Formula; Space group; System; Functional; Remark; Result
crystalline Ti3Mg/amorphous HfSiO4 interface; -; -; ML-r2SCAN meta-GGA; a learned potential made the glass; W_sep (unrelaxed) 3.0 J m-2
Zr3TiMn8; P3m1; -; ML-r2SCAN meta-GGA; -; bulk modulus K 78 GPa
La2Cd2AsPO2; P4mm; -; ML-DFT (PBEsol); -; static relative permittivity 28
Ba3Ga12As6O31; Pbam; -; ML-HSE06 hybrid DFT; -; E_form -1.9 eV/atom
AgMgBTe3; I212121; -; ML-r2SCAN+rVV10; -; E_form -0.2 eV/atom
Zr2Fe7(101) surface; Fmmm; -; ML-r2SCAN meta-GGA; -; vacuum work function 3.8 eV
Y10Zr5Sc3Se6S12; R3m; -; ML-r2SCAN meta-GGA; -; E_form -2.0 eV/atom
Bi; R-3m; dilute Y solute; ML-r2SCAN+rVV10; -; heat of solution with respect to the pure elemental solute -0.8 eV
BaTiO3/NaSbO3 interface, strained to LaInO3 (001); -; -; an ML model of a dielectric-dependent hybrid+SOC; this method failed a lab check; conduction band offset ΔEc (positive if lower in BaTiO3) -1.2 eV
Cmcm NbB(010) on a F-43m AlAs(100) substrate; -; -; ML-r2SCAN+rVV10; this method failed a lab check; interfacial work of separation 3.2 J m-2
Sr8Cr7TeO32; P1; -; ML-GW (G0W0 from r2SCAN); -; predicted energy gap 5.3 eV
W (tungsten); Pm-3n; isolated Sr solute atom; ML-r2SCAN meta-GGA; -; heat of solution with respect to the pure elemental solute 6.5 eV
Cu3VTe4; P-43m; interstitial H; ML-r2SCAN+rVV10 with HSE06 band edges; further charges may be stable; (-/0) defect level above the top of the valence band 0.7 eV
Ni2TaMn3; Imma; -; ML-r2SCAN meta-GGA; -; predicted energy gap 0.0 eV
SrMg2P2; P-3m1; Sr interstitial; ML-HSE06 hybrid DFT; further charges may be stable; (0/+) defect level above the top of the valence band 2.1 eV
ScInN2; Pmc21; In interstitial; ML-r2SCAN with HSE06 band edges; further charges may be stable; (0/+) defect level above the top of the valence band 2.5 eV